Properties predicted by machine learning for real and hypothetical materials

Calculations on Be(B) in BN (P63/mmc) with an ML model of the study of a defect (r2SCAN+rVV10, against HSE06's band edges) (remark: further charges may be stable) yield a defect's formation energy in mid-gap, under the growth that favours it of 1.52 eV.
Calculations on Ag vacancy in Ba2AgAsTe (P63/mmc) (in the growth that favours it most) with ML-r2SCAN+rVV10 with HSE06 band edges (remark: further charges may be stable) yield a formation energy with Fermi level in mid gap of 0.04 eV.